Approximate values from a learned model for materials that may not exist

We ran ML-HSE06 with spin–orbit coupling on Zn0.4375Cd0.5625Se/In0.625Ga0.375As0.25P0.75 on Ge(110) (remark: this method failed a lab check) and found that its E_v(Zn0.4375Cd0.5625Se) - E_v(In0.625Ga0.375As0.25P0.75) is -0.47 eV.
We ran ML-r²SCAN+U+rVV10 on monoclinic TiSrF5 [C2/c, #15] and found that its rigidity modulus is 24.3 GPa.
We ran ML-HSE06 with spin–orbit coupling on the junction between SiGe (Ge fraction 0.0625) and SiGe (Ge fraction 0.375) grown on ZnS0.375Se0.625(110) (remark: this method failed a lab check) and found that its E_c(Si0.625Ge0.375) - E_c(Si0.9375Ge0.0625) is 0.19 eV.
We ran ML-RPBE on orthorhombic AlTaTi2(110) [Cmcm, #63] and found that its Cl adsorption energy (RPBE) is -2.10 eV.
We ran ML-HSE06 with spin–orbit coupling on the junction between In0.0625Al0.4375Ga0.5P and AlAsSb (Sb fraction 0.5) grown on InP(001) (remark: this method failed a lab check) and found that its E_v(In0.0625Al0.4375Ga0.5P) - E_v(AlAs0.5Sb0.5) is -0.28 eV.
We ran ML-r²SCAN+rVV10 with HSE06 band edges on cubic LaP(100) deposited on orthorhombic Sr2Si(100) and found that its E_v(LaP) - E_v(Sr2Si) is -0.31 eV.
When I41/amd Sn(110) on P42/nmc ZrO2(100) is calculated with ML-r²SCAN+rVV10 (remark: this method failed a lab check), the work of separation (WoS) is 0.75 J/m^2.
When the PtSn2/c-BN(001) contact is calculated with ML-r²SCAN, the interface energy per unit area is 4.84 J/m^2.